orthorhombic K₂MnSO₄F₃ in Pbcn by ML-r2SCAN+U → estimated least direct gap 2.1 eV
monoclinic AuZn₂S₃HCl in P2₁/m by ML-HSE06+D3 → estimated least direct gap 2.2 eV
Bi7WAs8S24 in P1 by ML-r2SCAN+rVV10 → estimated least direct gap 0.8 eV
monoclinic C₆H₁₂F₆N₂OTl in P2₁ by ML-hybrid DFT (HSE06) → estimated least direct gap 4.9 eV
monoclinic Ir₂AgNa₂KF₁₂ in P2₁ by ML-hybrid DFT (HSE06) → estimated least direct gap 2.1 eV
monoclinic Zn₃Br₄ in P2₁/m by ML-hybrid DFT (HSE06) → estimated least direct gap 3.5 eV
tetragonal HgSrAsCl in P4/nmm by ML-DFT (r2SCAN) → estimated least direct gap 0.6 eV
monoclinic potassium pentafluoromanganate(III) (K₂MnF₅) in C2/c by ML-r2SCAN+U → estimated least direct gap 2.4 eV
Mg2CdTe3 in Cc by ML-HSE06+D3 → estimated least direct gap 2.7 eV
monoclinic barium pyroarsenate (Ba₂As₂O₇) in C2/m by ML-hybrid DFT (HSE06) → estimated least direct gap 5.5 eV
monoclinic CdCu₂SiSe₂S₂ in P2₁/m by ML-DFT (r2SCAN) → estimated least direct gap 1.1 eV
monoclinic Sc₂F₂Cl in C2/m by ML-hybrid DFT (HSE06) → estimated least direct gap 1.4 eV
C16H14CuFN2S3 in P-1 by ML-r2SCAN+rVV10 → estimated least direct gap 1.6 eV
rhombohedral Au₁₆Pb₉Rb₁₄Cs₆ in R3̄m by ML-hybrid DFT (HSE06) → estimated least direct gap 1.0 eV
monoclinic ordered Cs₀.₅Na₀.₅SiSnTeP₃ in P2₁ by ML-hybrid DFT (HSE06) → estimated least direct gap 1.9 eV
orthorhombic ordered Li₀.₅Rb₀.₅CoF₄ in Ama2 by ML-r2SCAN+U → estimated least direct gap 2.5 eV